Calculated results with some random noise added

{"compound": "baddeleyite (ZrO2)", "system": "Ti_Zr–Hf_Zr complex", "method": "approximate hybrid DFT (HSE06)", "pairing energy (positive = bound) for (Hf_Zr–Ti_Zr)[+1] from Hf_Zr[0] + Ti_Zr[+1] [eV]": 0.07}
{"compound": "beta-Si3N4", "space_group": "P63/m", "system": "P_Si–B_Si complex", "method": "approximate hybrid DFT (HSE06)", "pairing energy (positive = bound) for (B_Si–P_Si)[0] from B_Si[−1] + P_Si[+1] [eV]": 0.69}
{"compound": "wurtzite ZnO", "space_group": "P63mc", "system": "Sn_Zn–Al_Zn complex", "method": "approximate hybrid DFT (HSE06)", "pairing energy (positive = bound) for Fermi level at the conduction band minimum [eV]": 0.11}
{"compound": "bixbyite In2O3", "space_group": "Ia-3", "system": "W on In's site next to interstitial O", "method": "approximate hybrid DFT (HSE06)", "pairing energy (positive = bound) for (W_In–O_i)[+1] from W_In[+3] + O_i[−2] [eV]": 3.32}
{"compound": "α-Al2O3", "system": "Mg_Al–Mg_Al complex", "method": "approximate hybrid DFT (HSE06)", "pairing energy (positive = bound) for Fermi level at the conduction band minimum [eV]": -0.03}
{"compound": "4H-SiC", "system": "Si_C–Al_Si complex", "method": "approximate hybrid DFT (HSE06)", "pairing energy (positive = bound) for (Al_Si–Si_C)[+1] from Al_Si[0] + Si_C[+1] [eV]": 1.03}
{"compound": "HfO2", "space_group": "Pca21", "system": "Ti on Hf's site next to interstitial H", "method": "approximate hybrid DFT (HSE06)", "pairing energy (positive = bound) for (Ti_Hf–H_i)[0] from Ti_Hf[−1] + H_i[+1] [eV]": 0.39}
{"compound": "cubic Sc2O3", "system": "V_O–N_O complex", "method": "approximate hybrid DFT (HSE06)", "pairing energy (positive = bound) for Fermi level in the middle of the gap [eV]": 0.39}